Neural-network predictions for real and hypothetical materials (not calculations):

ML-HSE06 run on Sr₀.₅₃Mg₀.₂₇Si₀.₂O₁.₂ glass (remark: a learned potential made the glass) finished: predicted energy gap including band tails = 4.57 eV
ML-HSE06 run on Al₀.₇₄Si₀.₁₃Sr₀.₁₃O₁.₅ glass (remark: a learned potential made the glass) finished: predicted energy gap including band tails = 5.23 eV
ML-r2SCAN+D3 run on As₃₀Ge₁₃Se₅₇ glass (remark: a learned potential made the glass) finished: predicted gap without tail states = 1.72 eV
ML-HSE06 run on As₅S₃₅Si₃Te₅₇ glass (remark: a learned potential made the glass) finished: predicted gap without tail states = 1.47 eV
ML-HSE06 run on amorphous Ti67As33 oxide (remark: a learned potential made the glass) finished: predicted energy gap including band tails = 4.00 eV
ML-HSE06 run on Si₀.₅₂Sr₀.₂₉Ta₀.₁₁Ti₀.₀₈O₁.₇₆₅ glass (remark: a learned potential made the glass) finished: predicted energy gap including band tails = 4.76 eV
ML-r2SCAN run on Ga₀.₄Y₀.₃₁Ta₀.₂₉OxNy glass (N/(N+O) = 0.11) (remark: a learned potential made the glass) finished: predicted energy gap including band tails = 3.41 eV
ML-r2SCAN run on Ga₀.₈₈La₀.₁₂O₁.₅ glass (remark: a learned potential made the glass) finished: predicted energy gap including band tails = 3.32 eV
ML-HSE06 run on Si₀.₄₉Sr₀.₃₄Al₀.₁₇O₁.₅₇₅ glass (remark: a learned potential made the glass) finished: predicted energy gap including band tails = 5.40 eV
ML-r2SCAN run on amorphous N62Ti38 oxynitride with 30% N (remark: a learned potential made the glass) finished: predicted energy gap including band tails = 2.11 eV
ML-r2SCAN run on amorphous Mg73Ta14Al13 oxide (remark: a learned potential made the glass) finished: predicted energy gap including band tails = 3.82 eV
ML-HSE06 run on amorphous Y63Ta25Si12 oxide (remark: a learned potential made the glass) finished: predicted energy gap including band tails = 5.09 eV
ML-r2SCAN run on Si₀.₇₉Sr₀.₂₁O₁.₇₉ glass (remark: a learned potential made the glass) finished: predicted energy gap including band tails = 4.34 eV
ML-r2SCAN+D3 run on amorphous Ga61Se39 (remark: a learned potential made the glass) finished: predicted gap without tail states = 1.71 eV
ML-r2SCAN+D3 run on Ge₃₂S₁₈Sb₂₉Se₂₁ glass (remark: a learned potential made the glass) finished: predicted gap without tail states = 1.21 eV
ML-HSE06 run on amorphous Sb9Ge91 (remark: a learned potential made the glass) finished: predicted gap without tail states = 1.48 eV